Predictions of a model fitted to DFT.

rhombohedral Dy3O4F (R-3m) / ML-DFT (r2SCAN) / mean linear thermal expansion at 300 K 11.1 ppm/K
orthorhombic FeP2 (Pmmn) / ML-r²SCAN, quasi-harmonic to first order / mean linear thermal expansion at 300 K by r2SCAN 6.3 10⁻⁶/K
cubic RbF (Fm-3m) / ML-r²SCAN, quasi-harmonic to first order / mean linear thermal expansion at 300 K by r2SCAN 29.5 10⁻⁶/K
hexagonal Sr5O4S (P6_3/mmc) / ML-r²SCAN, quasi-harmonic to first order / mean linear thermal expansion at 300 K by r2SCAN 13.2 10⁻⁶/K